Estimates from a network trained on simulations for materials that may not exist

Crystal, Symmetry, Method, Remark, Result
InN/In₀.₈₁₂₅Al₀.₁₈₇₅As₀.₉₃₇₅P₀.₀₆₂₅ heterojunction grown on GaAs(001), -, ML-HSE06 with spin–orbit coupling, this method failed a lab check, hole barrier from the first layer into the second -0.13 eV
Hf₄TiRh₃, Pmmm, ML-DFT (r2SCAN), -, formation energy -0.67 eV/atom